Estimates for ideal, clean interfaces

According to ML-predicted r2SCAN+rVV10, PtAl(100) deposited on Li(110) has a work of separation per unit area of 2.09 J/m².